Approximate values from a learned model for known or invented materials

Al8SbAs7 (F-43m), aluminum-site magnesium (Mg_{Al}) / ML-HSE06 hybrid DFT (remark: further charges may be stable) / (0/-) defect level below the bottom of the conduction band: 1.51 eV
TiSnO3 (P21/m), tin-site copper (Cu_{Sn}) / ML-DD-RSH-CAM (remark: further charges may be stable) / (0/-) defect level below the bottom of the conduction band: 2.24 eV
SrGeTeO6 (P312), oxygen-site fluorine (F_{O}) / ML-HSE06 hybrid DFT (remark: further charges may be stable) / (0/-) defect level below the bottom of the conduction band: 1.24 eV
Cu2InAlSe4 (I-42m), copper vacancy defect (Vac_{Cu}) / ML-r2SCAN with HSE06 band edges (remark: further charges may be stable) / (0/-) defect level below the bottom of the conduction band: 1.15 eV
CsSnGa2S4 (I-4), Sn vacancy / ML-HSE06 hybrid DFT (remark: further charges may be stable) / (0/-) defect level below the bottom of the conduction band: 1.38 eV
Lu2Ge2O7 (C2/c), V on Lu's site / ML-r2SCAN with HSE06 band edges (remark: further charges may be stable) / (0/-) defect level below the bottom of the conduction band: 1.40 eV
ferroelectric orthorhombic HfO2, hafnium-site gadolinium (Gd_{Hf}) / ML-HSE06 hybrid DFT (remark: further charges may be stable; 4f levels left out) / (0/-) defect level below the bottom of the conduction band: 5.36 eV
LiAlO2 (I-42d), interstitial aluminum (Al_{i}) / ML-r2SCAN with HSE06 band edges (remark: further charges may be stable) / (0/-) defect level below the bottom of the conduction band: 0.66 eV
TiN2O7 (C2/c), titanium-site tantalum (Ta_{Ti}) / ML-HSE06 hybrid DFT (remark: further charges may be stable) / (0/-) defect level below the bottom of the conduction band: 0.48 eV
Ca3BN3 (P4/mmm), nitrogen-site sulfur (S_{N}) / ML-HSE06 hybrid DFT (remark: further charges may be stable) / (0/-) defect level below the bottom of the conduction band: 0.01 eV
Nb2Ni3Se8 (Pbam), niobium vacancy defect (Vac_{Nb}) / ML-HSE06 hybrid DFT (remark: further charges may be stable) / (0/-) defect level below the bottom of the conduction band: 0.24 eV
MgIn4As4Se (R3), antisite magnesium on the indium sublattice (Mg_{In}) / ML-r2SCAN+rVV10 with HSE06 band edges (remark: further charges may be stable) / (0/-) defect level below the bottom of the conduction band: 0.74 eV
Bi2Te4O11 (C2/c), tellurium vacancy defect (Vac_{Te}) / ML-r2SCAN with HSE06 band edges (remark: further charges may be stable) / (0/-) defect level below the bottom of the conduction band: 2.88 eV
Sc4In2O9 (P-3c1), Cr on Sc's site / ML-r2SCAN with HSE06 band edges (remark: further charges may be stable) / (0/-) defect level below the bottom of the conduction band: 0.62 eV
MgSnN2 (I-42d), magnesium-site nickel (Ni_{Mg}) / ML-r2SCAN with HSE06 band edges (remark: further charges may be stable) / (0/-) defect level below the bottom of the conduction band: 0.01 eV
B6O (R-3m), Cl on O's site / ML-HSE06 hybrid DFT (remark: further charges may be stable) / (0/-) defect level below the bottom of the conduction band: 0.04 eV
Ag2HgIn2S5 (Cm), indium-site magnesium (Mg_{In}) / ML-HSE06 hybrid DFT (remark: further charges may be stable) / (0/-) defect level below the bottom of the conduction band: 0.79 eV
CsLa2In3Se2S4 (Cm), antisite indium on the selenium sublattice (In_{Se}) / ML-DD-RSH-CAM (remark: further charges may be stable) / (0/-) defect level below the bottom of the conduction band: 0.96 eV
BiAl2S4 (P4/nnc), Mn on Al's site / ML-r2SCAN+rVV10 with HSE06 band edges (remark: further charges may be stable) / (0/-) defect level below the bottom of the conduction band: 2.25 eV
DySbO4 (Cmcm), interstitial antimony (Sb_{i}) / ML-DD-RSH-CAM (remark: further charges may be stable; 4f levels left out) / (0/-) defect level below the bottom of the conduction band: 1.19 eV
CaTe3O8 (C2/c), N on O's site / ML-r2SCAN with HSE06 band edges (remark: further charges may be stable) / (0/-) defect level below the bottom of the conduction band: 2.40 eV
BaMgBiF (P4/nmm), O on F's site / ML-HSE06 hybrid DFT (remark: further charges may be stable) / (0/-) defect level below the bottom of the conduction band: 1.47 eV
Ba2YTaO6 (Fm-3m), tantalum-site titanium (Ti_{Ta}) / ML-r2SCAN with HSE06 band edges (remark: further charges may be stable) / (0/-) defect level below the bottom of the conduction band: 4.07 eV
HfSnSi2O7 (C2), Y on Hf's site / ML-r2SCAN with HSE06 band edges (remark: further charges may be stable) / (0/-) defect level below the bottom of the conduction band: 3.48 eV